Q: What does ML-r²SCAN+U+rVV10 give for TaOCl4 in #2?
A: The hole density of states mass is 8.5 m_e.